README: all listed values are machine-learned estimates of what the stated method would give and should not be cited as calculations or measurements. Some random noise has been added.

For an interstitial Fe atom as a nearest neighbour of substitutional Pt on the Ge site in SiGe, ordered as zinc blende (the real alloy is random), estimated HSE06 gives the complex binding energy (sum of the two neutral formation energies minus that of the neutral pair) as 1.90 eV.
Note on the Se-on-Si substitution at the interface that SiGe(110) forms with Hf2Cu (relaxed from COD 1524980) (remark: an idealized interface): dopant segregation energy (best interface site relative to the semiconductor interior, negative if the interface is preferred) with estimated r2SCAN is -2.4 eV.
Using estimated HSE06, we find that the neutral-pair binding energy (positive when the pair is more stable than its separate neutral parts) for an interstitial Cr atom and Si on the S sublattice in adjacent positions in the zinc-blende ZnS lattice is about 4.7 eV.
The relaxed separation work that estimated r2SCAN assigns to Pd(111)/cubic perovskite-type KTaO3(110) with an amount of H equivalent to 0.36 ML between film and substrate (remark: not checked against measurements) is about 0.53 J/m².
